# Surrogate-model predictions

Sr₂ZnAl₃ (space group I4/mcm) by ML-r²SCAN => interband imaginary permittivity ε″ at 5 eV 4.1
SrGa₃ (space group C2/m) by ML-r²SCAN => interband imaginary permittivity ε″ at 5 eV 5.3
YAu₃ (space group P6₃/mmc) by ML-r²SCAN => interband imaginary permittivity ε″ at 5 eV 7.4
YSi₂ (space group Pnma) by ML-r²SCAN => interband imaginary permittivity ε″ at 5 eV 10